Calculated results with some random noise added

## monoclinic ZrO2, Cl-on-O substitution adjacent to the Sc-on-Zr substitution
approximate HSE06 results
remark: the host may rearrange around Cl_O–Sc_Zr(+4); the host may rearrange around Cl_O(+3); the host may rearrange around Sc_Zr(+1)
binding energy with the Fermi level at the host's own trapped hole's level: 1.15 eV

## α-quartz SiO2, B on Si's site next to Mg on Si's site
approximate HSE06 results
ε(0/-1) referenced to the valence band edge: 3.09 eV

## diamond cubic Si [Fd-3m], nearest-neighbour configuration of B on the Si sublattice and the Al_Si substitutional defect
approximate HSE06 results
complex binding energy, Al_Si(-1) + B_Si(-1) + h⁺ → Al_Si–B_Si(-1): 0.22 eV

## 4H-SiC, P_Si–V_Si complex [-2], unpaired electrons: 1
approximate r2SCAN results
diffusion barrier (within the (0 0 1) plane): 3.65 eV